| Formula | Space group | Case | Theory | Remark | Result |
|---|---|---|---|---|---|
| Sr4As2O | I4/mmm | neutral v_{As}, arsenic chemical potential at its upper limit | ML-r2SCAN+rVV10 | - | formation energy 4.26 eV |
| Ca2NiGa3 intermetallic | R-3c | - | ML-r2SCAN | - | plasma frequency 4.17 eV |
| NaAl(AsO4)F | C2/c | - | ML-r2SCAN | - | shear modulus 67 GPa |
| Al5C3N | P63mc | As_{N} | ML-HSE06 | further charges may be stable | transition level above valence band (+1/0) 0.06 eV |
| Ba3Pd8Au intermetallic | R3m | - | ML-r2SCAN | - | bulk modulus 91 GPa |
| amorphous In51H44Si5 oxide | - | - | ML-r2SCAN+rVV10 | a learned potential made the glass | Young's modulus 89 GPa |
| CaTa3B2 (calcium tantalum boride) | P6/mmm | - | ML-r2SCAN | - | bulk modulus 147 GPa |
| melt-quenched amorphous Al-Si-P-B-O (cation ratio Al:Si:P:B = 30:26:25:19) | - | - | ML-r2SCAN+rVV10 | a learned potential made the glass | formation energy -2.79 eV/atom |
| CeAg2O3 | C2/m | (001) surface | ML-r2SCAN | - | ionization energy 5.28 eV |
| La6Al2Ge3Pt13 | P3 | (10-12) slab | ML-PBEsol | - | work function 3.62 eV |
| ZnInAlTe4 (zinc indium aluminum telluride) | I-4 | - | ML-r2SCAN+rVV10 | - | shear modulus 19.8 GPa |
| V4Rh3Ir2 intermetallic | C2/m | - | ML-r2SCAN | - | predicted band gap 0.00 eV |
| XeF3(10-1) [P21/c]/La2O3(0001) [P-3m1] heterojunction | - | - | ML-r2SCAN+rVV10 with HSE06 band edges | - | valence offset (film less substrate) -1.45 eV |
| amorphous Ta0.8La0.2O2.3 in contact with 4H-SiC | - | - | ML-r2SCAN with hybrid band edges | a learned potential made the glass; this method failed a lab check | electron barrier 0.38 eV |
| 1L-BiOCl contacted by Tl(0001) | - | - | ML-r2SCAN+rVV10 | - | unrelaxed work of separation 0.33 J/m² |
| Be7CdSi8As16 | I-42d | Be and Si on each other's sites, charge: 0 | ML-r2SCAN | - | energy to exchange two nearby atoms 0.67 eV |